{"compound": "K2SnS3 (potassium tin sulfide)", "space_group": "C2/c", "system": "(13-3) surface, from the bulk band edges", "method": "ML-HSE", "E_vac − E_VBM [eV]": 5.63}
{"compound": "(110) FrFeN2O7 surface", "space_group": "P2_1/c", "system": "from the bulk band edges", "method": "ML-r2SCAN+U", "E_vac − E_VBM [eV]": 6.76}
{"compound": "(101) Al(PH3)Cl3 surface", "space_group": "P-1", "system": "from the bulk band edges", "method": "ML-HSE", "E_vac − E_VBM [eV]": 8.17}
{"compound": "NaCuHfSe2S", "space_group": "Cmcm", "system": "(001) surface, from the bulk band edges", "method": "ML-HSE", "E_vac − E_VBM [eV]": 5.27}
{"compound": "Cd8Se7S", "space_group": "F-43m", "system": "(331) surface, from the bulk band edges", "method": "ML-r2SCAN+rVV10", "E_vac − E_VBM [eV]": 6.10}
{"compound": "(001) C10H6Te2 surface", "space_group": "P-1", "system": "from the bulk band edges", "method": "ML-HSE", "E_vac − E_VBM [eV]": 4.93}
{"compound": "Mg4CdS5 (magnesium cadmium sulfide)", "space_group": "P3m1", "system": "(01-11) surface, from the bulk band edges", "method": "ML-HSE", "E_vac − E_VBM [eV]": 6.45}
{"compound": "Mg4TiV6O13", "space_group": "P21/c", "system": "(10-1) surface, from the bulk band edges", "method": "ML-r2SCAN+U", "E_vac − E_VBM [eV]": 2.69}